According to ML-HSE06+SOC, the In0.4375Al0.5625As0.625Sb0.375–Al0.25In0.75P heterointerface, (001) orientation, at the in-plane lattice constant of InP (remark: this method failed a lab check) has an electron barrier from the first layer into the second of -0.14 eV.

At the ML-HSE06+SOC level, the Ge0.84375Si0.15625–Al0.625Ga0.375P0.75Sb0.25 heterointerface, (110) orientation, at the in-plane lattice constant of GaAs (remark: this method failed a lab check) shows an electron barrier from the first layer into the second of 0.04 eV.

According to ML-HSE06+SOC, the GaSb–InSb0.125P0.875 heterointerface, (110) orientation, at the in-plane lattice constant of GaP0.25Sb0.75 (remark: this method failed a lab check) has an electron barrier from the first layer into the second of -0.53 eV.

At the ML-HSE06+SOC level, the GaP0.375As0.625–Mg0.625Cd0.375S heterointerface, (001) orientation, at the in-plane lattice constant of GaAs (remark: this method failed a lab check) shows an electron barrier from the first layer into the second of -0.18 eV.

At the ML-HSE06+SOC level, the Ge0.71875Si0.28125–Sn0.125Ge0.875 heterointerface, (001) orientation, at the in-plane lattice constant of Si0.6875Ge0.3125 (remark: this method failed a lab check) shows an electron barrier from the first layer into the second of -0.02 eV.

At the ML-HSE06+SOC level, In0.125Al0.125Ga0.75As/In0.125Al0.875P on GaAs(001) (remark: this method failed a lab check) shows an electron barrier from the first layer into the second of -0.17 eV.

At the ML-HSE06+SOC level, the Ga0.4375In0.5625P–In0.3125Ga0.6875As0.125Sb0.875 heterointerface, (110) orientation, at the in-plane lattice constant of Ge (remark: this method failed a lab check) shows an electron barrier from the first layer into the second of -0.33 eV.

At the ML-HSE06+SOC level, In0.375Al0.625P0.9375Sb0.0625/AlSb on GaAs(110) (remark: this method failed a lab check) shows an electron barrier from the first layer into the second of -0.19 eV.

According to ML-HSE06+SOC, the GaSb0.0625As0.9375–Al0.9375In0.0625As0.0625P0.9375 heterointerface, (001) orientation, at the in-plane lattice constant of GaAs (remark: this method failed a lab check) has an electron barrier from the first layer into the second of -0.21 eV.

According to ML-HSE06+SOC, the InAs–In0.4375Al0.5625As0.125Sb0.875 heterointerface, (110) orientation, at the in-plane lattice constant of In0.125Al0.875Sb (remark: this method failed a lab check) has an electron barrier from the first layer into the second of 1.35 eV.

According to ML-HSE06+SOC, the Al0.75In0.25P–GaSb0.25As0.75 heterointerface, (001) orientation, at the in-plane lattice constant of GaSb (remark: this method failed a lab check) has an electron barrier from the first layer into the second of -0.32 eV.

According to ML-HSE06+SOC, the In0.125Al0.875As0.0625Sb0.9375–Zn0.1875Cd0.8125Se0.375Te0.625 heterointerface, (110) orientation, at the in-plane lattice constant of GaSb (remark: this method failed a lab check) has an electron barrier from the first layer into the second of -0.76 eV.

At the ML-HSE06+SOC level, the Al0.3125In0.6875Sb–Ga0.5In0.5As heterointerface, (110) orientation, at the in-plane lattice constant of CdS0.1875Te0.8125 (remark: this method failed a lab check) shows an electron barrier from the first layer into the second of -1.29 eV.

According to ML-HSE06+SOC, Si0.5Ge0.5/Si0.15625Ge0.84375 on Pd(001) (remark: this method failed a lab check) has an electron barrier from the first layer into the second of 0.19 eV.

According to ML-HSE06+SOC, the Ga0.875Al0.125Sb–AlSb0.5As0.5 heterointerface, (001) orientation, at the in-plane lattice constant of InP (remark: this method failed a lab check) has an electron barrier from the first layer into the second of -0.07 eV.

At the ML-HSE06+SOC level, the Ga0.5625Al0.4375As–Ga0.6875In0.3125As heterointerface, (001) orientation, at the in-plane lattice constant of GaAs (remark: this method failed a lab check) shows an electron barrier from the first layer into the second of -0.67 eV.

At the ML-HSE06+SOC level, the ZnTe0.125Se0.875–Ge0.375Si0.625 heterointerface, (110) orientation, at the in-plane lattice constant of Ge (remark: this method failed a lab check) shows an electron barrier from the first layer into the second of -0.24 eV.

At the ML-HSE06+SOC level, GaAs0.375P0.625/In0.4375Ga0.5625As0.4375P0.5625 on GaAs(001) (remark: this method failed a lab check) shows an electron barrier from the first layer into the second of -0.26 eV.

According to ML-HSE06+SOC, the GaP0.625As0.375–As heterointerface, (001) orientation, at the in-plane lattice constant of GaP (remark: this method failed a lab check) has an electron barrier from the first layer into the second of -0.29 eV.

At the ML-HSE06+SOC level, the In0.8125Ga0.1875As0.5625P0.4375–AlSb0.625As0.375 heterointerface, (001) orientation, at the in-plane lattice constant of Al0.125Ga0.875As0.75Sb0.25 (remark: this method failed a lab check) shows an electron barrier from the first layer into the second of 0.63 eV.

According to ML-HSE06+SOC, InAs/Zn0.5Mg0.5S0.25Te0.75 on GaSb(110) (remark: this method failed a lab check) has an electron barrier from the first layer into the second of 1.33 eV.

At the ML-HSE06+SOC level, the GaAs–Ge0.03125Si0.96875 heterointerface, (001) orientation, at the in-plane lattice constant of In0.6875Al0.3125P (remark: this method failed a lab check) shows an electron barrier from the first layer into the second of -0.51 eV.

At the ML-HSE06+SOC level, the InSb0.125As0.875–In0.75Al0.25As0.1875P0.8125 heterointerface, (001) orientation, at the in-plane lattice constant of In0.25Al0.75Sb (remark: this method failed a lab check) shows an electron barrier from the first layer into the second of 0.60 eV.

At the ML-HSE06+SOC level, Ge/Hg0.4375Cd0.25Mg0.3125S0.875Se0.125 on In0.25Al0.75As(001) (remark: this method failed a lab check) shows an electron barrier from the first layer into the second of -0.43 eV.

At the ML-HSE06+SOC level, the GaAs–In0.125Al0.6875Ga0.1875P heterointerface, (001) orientation, at the in-plane lattice constant of GaP (remark: this method failed a lab check) shows an electron barrier from the first layer into the second of -0.36 eV.

At the ML-HSE06+SOC level, GaAs/Ge0.90625Sn0.09375 on InP(001) (remark: this method failed a lab check) shows an electron barrier from the first layer into the second of -0.16 eV.

At the ML-HSE06+SOC level, the GaAs–In0.25Al0.125Ga0.625P heterointerface, (001) orientation, at the in-plane lattice constant of GaAs (remark: this method failed a lab check) shows an electron barrier from the first layer into the second of 0.22 eV.

According to ML-HSE06+SOC, the InAs–In0.5625Ga0.4375As0.9375Sb0.0625 heterointerface, (110) orientation, at the in-plane lattice constant of GaAs (remark: this method failed a lab check) has an electron barrier from the first layer into the second of 0.23 eV.

At the ML-HSE06+SOC level, the Cd0.6875Hg0.3125S–InP heterointerface, (001) orientation, at the in-plane lattice constant of InP (remark: this method failed a lab check) shows an electron barrier from the first layer into the second of 0.51 eV.

At the ML-HSE06+SOC level, Cd0.75Mg0.25Te/MgTe on CdTe(001) (remark: this method failed a lab check) shows an electron barrier from the first layer into the second of 0.80 eV.

At the ML-HSE06+SOC level, InP0.8125Sb0.1875/In0.125Al0.875Sb on In0.875Ga0.125P(001) (remark: this method failed a lab check) shows an electron barrier from the first layer into the second of 0.54 eV.

At the ML-HSE06+SOC level, Si/In0.375Al0.625As0.6875Sb0.3125 on InAs0.3125P0.6875(001) (remark: this method failed a lab check) shows an electron barrier from the first layer into the second of 0.90 eV.